Machine-learning estimates for real and hypothetical materials (not first-principles results)

With ML-r²SCAN and r²SCAN+rVV10, we obtain for triclinic KTlGeSeS2 (#2) a static permittivity of 12.9.

Calculations on NaV7CrO14 (Cmcm) with ML-r²SCAN+U and HSE06 yield a static permittivity of 17.7.

Calculations on orthorhombic AgMg2InSb4 (#31) with ML-HSEsol yield a static permittivity of 14.0.

Calculations on monoclinic C3H5S5O3Zn (#9) with ML-r²SCAN and r²SCAN+rVV10 yield a static permittivity of 4.94.

With ML-r²SCAN, with HSE06's ε∞, we obtain for orthorhombic gadolinium aluminate (GdAlO3) (#62) a static permittivity of 18.3.

With ML-HSE06 hybrid DFT, we obtain for tetragonal TaCd2Sb3O12 (#136) a static permittivity of 15.4.

With ML-HSE06 hybrid DFT, we obtain for monoclinic Mg3W2O9 (#11) a static permittivity of 6.03.

With ML-r²SCAN and r²SCAN+rVV10, we obtain for ZnCuH30C20N18 (Pmmm) a static permittivity of 3.82.

Calculations on rhombohedral RbSbO3 (#160) with ML-r2SCAN meta-GGA yield a static permittivity of 10.2.

Calculations on monoclinic AgHgS (#12) with ML-r2SCAN meta-GGA yield a static permittivity of 13.4.

Calculations on orthorhombic MgCdSe2 (#31) with ML-r²SCAN and r²SCAN+rVV10 yield a static permittivity of 8.1.

Calculations on triclinic TiGeSb2As2O14 (#2) with ML-r²SCAN and HSE06 yield a static permittivity of 14.0.